Machine-learning estimates (not simulated directly)

According to ML-r2SCAN meta-GGA, Ca₃Al₂P₄ (C2/c, No. 15) (remark: without LO-TO splitting) has a highest-frequency Γ mode without LO–TO splitting of 434 cm⁻¹.